Surrogate-model predictions

When WC(11$\bar{2}$0) on a NaNO$_{3}$(10$\bar{1}$1) substrate is calculated with ML-r2SCAN+rVV10 (remark: this method failed a lab check: work of separation), the work of separation is 0.9 J/m^2.
We ran ML-r2SCAN+rVV10 on Ir$_{3}$Ge$_{7}$(100) on a CaSe(100) substrate (remark: this method failed a lab check: work of separation) and found that its work of separation is 1 J/m^2.
When I4/mmm La2O2Te(103) on P4mm BaTiO3(210) is calculated with ML-r2SCAN+rVV10, the work of separation is 1.6 J/m^2.
When the Sc(0001)–CaF$_{2}$(110) (fluorite type) interface is calculated with ML-r2SCAN+rVV10 (remark: this method failed a lab check: a work of adhesion's change between two substrates), the work of separation is 1 J/m^2.
When the Fe(110)–Ru-terminated RuSi(111) (caesium chloride type) interface is calculated with ML-r2SCAN+rVV10 (remark: this method has passed no lab check, and failed one on pairs that react), the work of separation is 3.8 J/m^2.
We ran ML-r2SCAN+rVV10 on Fm-3m InTe(111) on Fm-3m K2PdCl6(111) (remark: this method failed a lab check: work of separation) and found that its work of separation is 0.7 J/m^2.
We ran ML-r2SCAN+rVV10 on Fm-3m Au(110) on P-4m2 InGaP2(112) [zincblende (110)] (remark: this method failed a lab check: work of separation) and found that its work of separation is 1.5 J/m^2.
We ran ML-r2SCAN+rVV10 on AuI(001) on a Si(100) substrate and found that its work of separation is 0.7 J/m^2.
When Pm-3m PdCu3(110) on Ibam Ba2ZnBi2(110) is calculated with ML-r2SCAN+rVV10 (remark: this method failed a lab check: work of separation), the work of separation is 1.6 J/m^2.
When Im-3m Na(110) on Fddd Ag2SeO4(111) is calculated with ML-r2SCAN+rVV10 (remark: this method failed a lab check: work of separation), the work of separation is 1.4 J/m^2.
When R-3m Bi(01-12) on Pnma Rb2ZnCl4(001) is calculated with ML-r2SCAN+rVV10 (remark: this method failed a lab check: work of separation), the work of separation is 0.2 J/m^2.
We ran ML-r2SCAN+rVV10 on Ca(001) on ZrC(001) (rock salt structure) (remark: this method has passed no lab check, and failed one on pairs that react) and found that its work of separation is 1.5 J/m^2.
When Nb$_{4}$O$_{5}$(100) on an AgSbF$_{6}$(110) substrate is calculated with ML-r2SCAN+rVV10 (remark: this method failed a lab check: work of separation), the work of separation is 3.9 J/m^2.
When MoSi$_{2}$(101) on a Sr(0001) substrate is calculated with ML-r2SCAN+rVV10, the work of separation is 2.1 J/m^2.
When YbPd(110) on a hexagonal MoS$_{2}$(0001) substrate is calculated with ML-r2SCAN+rVV10 (remark: this method failed a lab check: work of separation), the work of separation is 1.3 J/m^2.
We ran ML-r2SCAN+rVV10 on Fm-3m ThGe(100) on Cmcm KCuO2(010) (remark: this method failed a lab check: work of separation) and found that its work of separation is 1.9 J/m^2.